To the reader: each result here is what a machine-learned model estimates the named functional would give, not a calculation or measurement. Some random noise has been added.

The predicted interfacial work of separation (both surfaces relaxed, impurity retained by the one that binds it more strongly) for the interface between W(110) and Fe2P-type Pd2Si(10-11) containing 8.2e14 atoms/cm² of S (remark: not checked against measurements), using estimated r2SCAN, is about 0.51 J/m2.
Estimated r2SCAN puts the work of adhesion (energy per area to part the interface into relaxed surfaces, leaving the impurity where the energy is lower) for the NiAl(110)/B-ended aluminium diboride-type YB2(0001) junction incorporating 1.4e15 Cl atoms per square centimetre (remark: not checked against measurements) at 1.2 J/m2.
Based on estimated r2SCAN+rVV10, the interfacial work of separation (both surfaces relaxed, impurity retained by the one that binds it more strongly) for the Ag(111)/rock salt-type SrO(001) boundary decorated with Mn impurities at 3.8e14 cm⁻² (remark: this method failed a lab check: a work of adhesion's change between two substrates) is estimated at about 1.53 J/m².
The estimated r2SCAN+rVV10 functional places the relaxed separation energy per unit area for Ni(111) bonded to Ga2O3(0001) (corundum structure) with 1.2e15 atoms/cm² of Si in between (remark: this method failed a lab check: a work of adhesion's change between two substrates) at 1.3 J/m².
The value we adopt for the estimated r2SCAN+rVV10 relaxed interfacial work of separation of W(110) in contact with Ti-ended Ti5Si3(0001) (Mn5Si3 structure) across an interface containing C at 6.3 atoms per nm² (remark: this method has passed no lab check, and failed one on pairs that react) is 4.26 J/m2.
The table lists the estimated r2SCAN impurity-modified work of separation for an overlayer of Cr(110) on N-ended Ti3AlN(001) (antiperovskite structure) with H at a coverage of 0.44 ML at the buried interface (remark: not checked against measurements) as about 3.2 J/m2.
The estimated r2SCAN value of the relaxed work of separation (impurity left on the energetically preferred surface) for Cr(110) deposited over 2.0e14 H atoms per square centimetre on Sn-ended 211 MAX-type Zr2SnC(0001) (remark: not checked against measurements) is 2.9 J/m2.
Checked the estimated r2SCAN+rVV10 work of separation (relaxed, with the impurity staying on whichever surface gives the lower energy) for Li(110) on α-silicon nitride-type Si3N4(0001) with 8.7 Cl atoms per square nanometre where the two meet (remark: this method failed its lab check) and got about 1.65 J/m2.
The short answer is that the estimated r2SCAN work of adhesion (energy per area to part the interface into relaxed surfaces, leaving the impurity where the energy is lower) for a film of Ru(0001) on anti-CdI2-type Ta2C(01-12) with F at an areal density of 3.3 nm^-2 at the interface (remark: not checked against measurements) is 2.7 J/m2.
Estimated r2SCAN+rVV10 puts the work of separation after relaxation for NiAl(110) on WB(110) (α-MoB structure) with N at 2.7 atoms per nm² trapped beneath the film (remark: this method has passed no lab check, and failed one on pairs that react) at about 3.0 J/m².
At the estimated r2SCAN+rVV10 level, the work of separation after relaxation for an interface holding F at 1.33 monolayer coverage between Sb(0001) and β-gallia-type Al2O3(100) (remark: this method failed a lab check: a work of adhesion's change between two substrates) is 0.4 J/m².
For an overlayer of Cr(110) on niobium monoxide-type NbO(110) with C impurities at 6.7e14 cm⁻² at the buried interface (remark: this method has passed no lab check, and failed one on pairs that react), estimated r2SCAN+rVV10 gives the interfacial work of separation (both surfaces relaxed, impurity retained by the one that binds it more strongly) as 3.1 J/m².
When Bi(0001)/HfO2(110) (polar orthorhombic hafnia structure) with 5.5e14 Si atoms per square centimetre between film and substrate (remark: this method failed a lab check: a work of adhesion's change between two substrates) is treated with estimated r2SCAN+rVV10, the interfacial work of separation is 0.87 J/m².
In this work, the work of separation for the RuAl(110)/CrB-type TaB(111) stack with 9.8 atoms/nm² of Cr between the layers (remark: this method has passed no lab check, and failed one on pairs that react) at the estimated r2SCAN+rVV10 level is 4.49 J/m².
Note that the estimated r2SCAN+rVV10 relaxed work of separation (impurity left on the energetically preferred surface) for a film of Cu(111) on Hf-ended HfB2(0001) (aluminium diboride structure) with 9.2 atoms/nm² of Si at the interface (remark: this method has passed no lab check, and failed one on pairs that react) is 2.7 J/m2.
The estimated r2SCAN+rVV10 result for the relaxed separation work (lower of the values for leaving the impurity on the film or on the substrate) of a film of Au(111) on Mo-ended MoB2(0001) (rhombohedral MoB2 structure) with 5.5 atoms/nm² of S at the interface (remark: this method has passed no lab check, and failed one on pairs that react) is about 0.7 J/m².
Estimated r2SCAN+rVV10 work of separation for the Ir(111)/antifluorite-type Na2O(111) junction incorporating 0.33 ML of Cr (remark: this method failed a lab check: a work of adhesion's change between two substrates): about 2.60 J/m².
